Estimates, from a fitted model

# ML-estimated forbidden gap [eV]; ML-estimated highest phonon frequency [cm-1]; ML-estimated melting point T_m [K]; ML-estimated shear modulus G [GPa]
ZnPO5 (space group P-1, No. 2) 5.50 1276 810 20
Cu1.81Zn0.19O 2.09 630 1400 17
K2Li3V2I3O15 3.01 966 770 17
TeAsBr 1.47 234 570 13
In1.25Ga0.75CuS3.5 1.79 381 1200 27
Na2.07Y0.98Ce0.02Ag0.928Cl6 4.56 278 730 9
RbSmSnSe4 1.89 243 1200 12
Al4Zn3GaSb7 1.08 326 1000 30
Cr0.97Cu0.03F3 3.33 638 1200 40
Fe0.96Al0.04TeSb2 0.36 244 1000 32
Rb2Lu4Se7 2.38 199 1800 23
RbY(NH2)4 3.78 3448 690 15
DyP2BO8 8.20 1306 1500 53
Ce0.9K0.1AsSe 0.78 228 1800 34
Eu14O19Se12Si3Ti2 1.43 652 1700 37
Ho2SO4 4.28 916 1700 49